Estimates, from a fitted model

ML-estimated dielectric constant ε_∞
Se0.09Te0.91: 24.2
Cs2Se (cesium selenide): 3.83
Ni0.96Fe0.04O: 5.3
Mn3SbBr9: 4.23
Ag6Al2O12Se3: 4.32
Ce4Mn2Cu2IrO14: 7.2
Eu0.96Nd0.04Cl2: 3.20
Si0.04Ge0.96Se: 13.3